Values estimated by a neural network (not first-principles results).

When the interface between crystalline Nb₃AgN₄ and ZrO₂ is calculated with ML-r2SCAN meta-GGA (remark: a learned potential made the glass), the unrelaxed work of separation is 1.86 J/m2. When Hg₃Pr₅ (Pbam) is calculated with ML-r2SCAN meta-GGA (remark: 4f levels left out), the estimated bandgap energy is 0.00 eV.